Surrogate-model predictions

surrogate HSE06 predicts that a single I atom replacing Te as a nearest neighbour of substitutional I on the Te site in zinc-blende CdTe has a binding energy, neutral complex from neutral partners of -0.21 eV.
ML-estimated HSE06 predicts that a complex of B on the Si site and S replacing a C atom in 3C-SiC [F-43m] has a binding energy evaluated at the conduction band's bottom of 2.1 eV.
ML-estimated HSE06 gives phosphorus on the oxygen site next to a fluorine atom at an interstitial site in monoclinic HfO2 [P21/c] an association energy for P_O(+1) + F_i(-1) → P_O–F_i(0) of 1.77 eV.
ML-HSE06 predicts that the Mg_Ga-Fe_i pair in zinc-blende GaAs has a complex binding energy with E_F at mid-gap of 0.5 eV.
ML-predicted HSE06 predicts that interstitial Be next to interstitial Na in wurtzite GaN has a Fermi-level-dependent binding energy at the conduction band's bottom of -0.13 eV.
ML-predicted HSE06 predicts that a single S atom replacing O in the first coordination shell of O substituting for Zr in Hf0.5Zr0.5O2 in hafnia's polar orthorhombic form, with Hf and Zr in alternate (001) planes has a binding energy (Fermi level at the conduction band's bottom) of 1.87 eV.
ML-HSE06 gives a complex of calcium at an aluminum site and a manganese atom at an interstitial site in 2H-AlN a binding energy when E_F lies at the valence band's top of 1.09 eV.
ML-HSE06 predicts that the Li interstitial directly beside an interstitial Cu atom in cubic diamond (C) has a binding energy (positive if they attract) (Fermi level at mid-gap) of 0.46 eV.
ML-estimated HSE06 gives Cl occupying one As site in the first coordination shell of Ga occupying one B site in cubic BAs [F-43m] an equilibrium binding energy at the conduction band's bottom of 0.73 eV.
surrogate HSE06 predicts that the Cl_i-K_i pair in anatase TiO2 has an energy lowering upon pairing, Cl_i(+1) + K_i(+1) → Cl_i–K_i(+2) of 0.09 eV.
ML-predicted HSE06 gives F on O's site next to Mn on Al's site in theta-Al2O3 a pair binding energy at total charge +2 of -0.51 eV.
ML-HSE06 predicts that the Fe interstitial directly beside the B_N substitutional defect in h-BN [P63/mmc] has a binding energy for E_F pinned at mid-gap of 2.95 eV.
surrogate HSE06 predicts that interstitial K beside a C atom occupying an O site in wurtzite ZnO has a binding energy of the pair in charge state +5 of -1.13 eV.
ML-predicted HSE06 gives substitutional Na on the Zn site next to Mg on the Zn sublattice in InGaZnO4 [P2/m] (an ordered alloy) a binding energy of the complex formed via Mg_Zn(0) + Na_Zn(+1) → Mg_Zn–Na_Zn(+1) of 0.06 eV.
ML-predicted HSE06 gives an extra H atom between lattice sites immediately neighbouring a single Na atom replacing Ga in beta-Ga2O3 [C2/m] a pair binding energy for a Fermi level at mid-gap of 1.4 eV.
estimated HSE06 gives one Cu atom in an interstitial position as a nearest neighbour of C at an interstitial site in silicon a fixed-charge binding energy (q = +1) of 0.81 eV.
ML-predicted HSE06 predicts that W on Cu's site next to interstitial F in Cu2O [Pn-3m] has a binding energy of the pair in charge state 0 of 0.87 eV.
ML-predicted HSE06 predicts that a niobium atom occupying an indium site next to selenium substituting for phosphorus in ZB InP has a binding energy (positive if they attract) (Nb_In(+2) + Se_P(+1) → Nb_In–Se_P(+3)) of -0.86 eV.
ML-estimated HSE06 gives a nearest-neighbor pair of a hydrogen interstitial and tellurium in place of one oxygen atom in monoclinic ZrO2 a binding energy (Fermi level at the host's own trapped hole's level) of -0.6 eV.
ML-estimated HSE06 gives the Br_O-Cl_O complex in cubic Sc2O3 [Ia-3] a binding energy associated with Br_O(-1) + Cl_O(0) → Br_O–Cl_O(-1) of 0.55 eV.
ML-HSE06 gives Na on the Ti site paired with an extra, interstitial C atom in tetragonal SrTiO3 [I4/mcm] an energy released by the reaction Na_Ti(-3) + C_i(+2) → Na_Ti–C_i(-1) of 0.8 eV.
ML-estimated HSE06 gives Se replacing an O atom next to an extra, interstitial Be atom in cubic In2O3 a binding energy when E_F lies at the conduction band's bottom of 0.08 eV.
ML-estimated HSE06 gives a single N interstitial directly beside a single Al atom replacing Si in zinc-blende SiGe (an ordered alloy) a binding energy (positive if they attract) (between neutral defects) of 0.9 eV.
ML-HSE06 gives C substituting for O with the Cl-on-O substitution as its nearest neighbour in rutile SnO2 a binding energy (positive if they attract) (Fermi level at mid-gap) of -0.31 eV.